Surrogate-model predictions

| formula | symmetry | system | theory | result |
|---|---|---|---|---|
| beta-carborundum | - | defect pair of the hydrogen interstitial and a selenium dopant on a silicon site | ML-HSE06 | complex binding energy for Se(Si)[2+] + H(i)[+] → (Se(Si)–H(i))[3+] (positive if bound) -0.8 eV |
| monoclinic zirconium(IV) oxide | - | defect pair of the nitrogen interstitial and the fluorine interstitial | ML-estimated HSE06 | complex binding energy for E_F = E_v + E_g/2 (positive if bound) 0.83 eV |
| germanium | - | defect pair of a tellurium substitutional and an arsenic substitutional | ML-HSE06 | complex binding energy for neutral defects (positive if bound) 0.29 eV |
| monoclinic HfO2 | P21/c | As on Hf's site next to Ca on Hf's site | estimated HSE06 | complex binding energy for As(Hf)[+] + Ca(Hf)[2−] → (As(Hf)–Ca(Hf))[−] (positive if bound) 0.89 eV |
| hexagonal boron nitride | - | defect pair of a titanium dopant on a boron site and a sulfur dopant on a nitrogen site | surrogate HSE06 | complex binding energy for S(N)[+] + Ti(B)[+] → (S(N)–Ti(B))[2+] (positive if bound) -0.95 eV |
| theta-aluminum(III) oxide | C2/m, no. 12 | defect pair of a tantalum dopant on an aluminum site and a lanthanum dopant on an aluminum site | surrogate HSE06 | complex binding energy for La(Al)[0] + Ta(Al)[2+] → (La(Al)–Ta(Al))[2+] (positive if bound) 0.28 eV |
| β-gallium sesquioxide | C2/m, no. 12 | defect pair of a phosphorus dopant on an oxygen site and gallium on the oxygen site | ML-predicted HSE06 | complex binding energy for Ga(O)[+] + P(O)[+] → (Ga(O)–P(O))[2+] (positive if bound) 2.26 eV |
| beta-trisilicon tetranitride | P6_3/m, no. 176 | defect pair of the vanadium interstitial and an oxygen dopant on a nitrogen site | ML-estimated HSE06 | complex binding energy for E_F = E_v + E_g/2 (positive if bound) 0.03 eV |
| zincblende SiGe | F-43m, no. 216 | defect pair of a phosphorus dopant on a germanium site and a silver dopant on a silicon site, alloy with ordered site occupancy | surrogate HSE06 | complex binding energy for Ag(Si)[2−] + P(Ge)[+] → (Ag(Si)–P(Ge))[−] (positive if bound) 1.29 eV |
| gallium monoarsenide | - | defect pair of a rhenium dopant on a gallium site and a germanium dopant on a gallium site | ML-HSE06 | complex binding energy for Ge(Ga)[+] + Re(Ga)[−] → (Ge(Ga)–Re(Ga))[0] (positive if bound) 0.29 eV |
| alpha-quartz SiO2 | P3221 | As on Si's site next to interstitial Li | ML-HSE06 | complex binding energy for As(Si)[−] + Li(i)[+] → (As(Si)–Li(i))[0] (positive if bound) 1.79 eV |
| hafnium zirconate | Pc, no. 7 | defect pair of a scandium dopant on a hafnium site and a rhenium dopant on a zirconium site, alloy with ordered site occupancy | ML-HSE06 | complex binding energy for Re(Zr)[2−] + Sc(Hf)[−] → (Re(Zr)–Sc(Hf))[3−] (positive if bound) -0.16 eV |
| indium monophosphide | - | defect pair of a silicon dopant on an indium site and a nitrogen dopant on a phosphorus site | surrogate HSE06 | complex binding energy for neutral defects (positive if bound) -0.09 eV |
| wurtzite ZnO | P63mc | Li on Zn's site next to Sr on Zn's site | ML-predicted HSE06 | complex binding energy for neutral defects (positive if bound) 0.33 eV |
| indium gallium zinc oxide | P2/m, no. 10 | defect pair of a fluorine dopant on an oxygen site and an arsenic dopant on a gallium site, alloy with ordered site occupancy | ML-estimated HSE06 | complex binding energy for neutral defects (positive if bound) 0.4 eV |
| gallium mononitride | - | defect pair of the manganese interstitial and an oxygen dopant on a nitrogen site | ML-predicted HSE06 | complex binding energy for n-type limit, E_F = E_c (positive if bound) 0.26 eV |